Estimated by a model fitted to DFT

- OZn, phosphorus incorporated on the zinc sublattice next to zirconium incorporated on the zinc sublattice: surrogate HSE06 binding energy (positive if they attract) (Fermi level at mid-gap) -1.6 eV